Compound & Symmetry & System & Theory & Remark & Charge-state transition level (+1/0) referenced to the VBM [eV] \\
\hline
BeGe2P2 & P42mc & Ge vacancy & ML-DD-RSH-CAM & further charges may be stable & 0.08 \\
SnCu4P10 & R3m, rhombohedral & silicon on the phosphorus site (Si_P) & ML-r2SCAN with HSE06 band edges & further charges may be stable & 0.11 \\
AlSb & - & carbon on the antimony site (C_Sb) & ML-HSE06 & further charges may be stable & 0.01 \\
Ga4GeSb2Te & I-42m & In on Ge's site & ML-r2SCAN+rVV10 with HSE06 band edges & further charges may be stable & 0.01 \\
PtAg2O3 & P2_12_12_1, orthorhombic & silver interstitial (Ag_i) & ML-r2SCAN with HSE06 band edges & further charges may be stable & 1.60 \\
IrInLi2S4 & R-3m, rhombohedral & magnesium on the lithium site (Mg_Li) & ML-HSE06 & further charges may be stable & 2.04 \\
SrCaSi & Pnma & La on Sr's site & ML-HSE06 & further charges may be stable & 0.85 \\
CdMg3Se4 & I-42m, tetragonal & magnesium interstitial (Mg_i) & ML-HSE06 & further charges may be stable & 2.95 \\
chalcopyrite InAgTe2 & - & antisite indium on the tellurium sublattice (In_Te) & ML-HSE06 & further charges may be stable & 0.56 \\
Mg2CaWO6 & P21/c & O vacancy & ML-HSE06 & further charges may be stable & 4.23 \\
Hg2Mg2La4Cs2Te11 & C222_1, orthorhombic & antisite lanthanum on the mercury sublattice (La_Hg) & ML-DD-RSH-CAM & further charges may be stable & 1.90 \\
Ca2P2O7 & C2/m, monoclinic & bromine on the oxygen site (Br_O) & ML-r2SCAN with HSE06 band edges & further charges may be stable & 4.46 \\
ScBe3AlC3 & R3m & C vacancy & ML-HSE06 & further charges may be stable & 1.05 \\
C7H6MnN4O2 & P21/c & Mn vacancy & ML-r2SCAN+rVV10 with HSE06 band edges & further charges may be stable & 0.59 \\
ZnTiO3 & R3c & Al on Zn's site & ML-HSE06 & further charges may be stable & 3.80 \\
Al2Co4O9 & P-3c1, trigonal & antisite cobalt on the aluminum sublattice (Co_Al) & ML-r2SCAN with HSE06 band edges & further charges may be stable & 1.04 \\